At the ML-r2SCAN level, SrTi$_{15}$Ge$_{32}$ (space group Cm, no. 8) shows a bulk modulus B of 108 GPa.